Estimated by a model fitted to DFT

| formula | method | remark | result |
|---|---|---|---|
| TiSi(001)/Yb(110) stack | ML-r2SCAN+rVV10 | - | ideal work of separation (W_sep) 1.9 J/m² |
| Ba2In2O5(100)/LaSeF(10-10) stack | ML-r2SCAN+rVV10 | - | ideal work of separation (W_sep) 1.55 J/m² |
| Er(10-11)/GdVO4(100) stack | ML-r2SCAN+rVV10 | this method failed a lab check: work of separation | ideal work of separation (W_sep) 2.61 J/m² |
| PdCoO2(0001)/AlB2-type YSi2(10-11) stack | ML-r2SCAN+rVV10 | - | ideal work of separation (W_sep) 4.4 J/m² |
| film of CuAu(101) on ruthenium diboride-structured OsB2(210) | ML-r2SCAN+rVV10 | this method has passed no lab check, and failed one on pairs that react | separation work 2.72 J/m² |
| Ni3Se2(10-11)/V5Si3(100) stack | ML-r2SCAN+rVV10 | - | ideal work of separation (W_sep) 3.01 J/m² |
| PtS(100)/YSF(0001) stack | ML-r2SCAN+rVV10 | - | ideal work of separation (W_sep) 0.77 J/m² |
| Cu2SnS3(010)/KMgH3(110) stack | ML-r2SCAN+rVV10 | - | ideal work of separation (W_sep) 1.12 J/m² |
| HoHg(100)/PbClF(001) stack | ML-r2SCAN+rVV10 | this method failed a lab check: work of separation | ideal work of separation (W_sep) 1.64 J/m² |
| K(110)/LiC(101) stack | ML-r2SCAN+rVV10 | this method failed a lab check: work of separation | ideal work of separation (W_sep) 0.42 J/m² |
| Fdd2 Ag2O3(010) on P4/nmm WO3(001) | ML-r2SCAN+rVV10 | - | ideal work of separation (W_sep) 0.66 J/m² |
| F-43m NbFeSb(110) on R-3m BaTiF6(11-20) | ML-r2SCAN+rVV10 | - | ideal work of separation (W_sep) 0.48 J/m² |
| Pt2B(0001)/SrCaSn(001) stack | ML-r2SCAN+rVV10 | this method failed a lab check: work of separation | ideal work of separation (W_sep) 2.47 J/m² |
| Pd(110)/Pd7Se2(001) stack | ML-r2SCAN+rVV10 | - | ideal work of separation (W_sep) 2.95 J/m² |
| Li(110)/SrNbO3(100) stack | ML-r2SCAN+rVV10 | - | ideal work of separation (W_sep) 1.12 J/m² |
| TiGe2(010)/Sn(100) stack | ML-r2SCAN+rVV10 | - | ideal work of separation (W_sep) 1.3 J/m² |